# Surrogate-model predictions for materials that may not exist (not calculations)

Calculations on a Si_{Se} center in ZrPr₂Se₅ (Pnma, No. 62) with an ML model of the study of a defect (r2SCAN+rVV10, against HSE06's band edges) (remark: further charges may be stable) yield a defect formation enthalpy at mid-gap E_F under the growth conditions most favourable to the defect of 2.07 eV.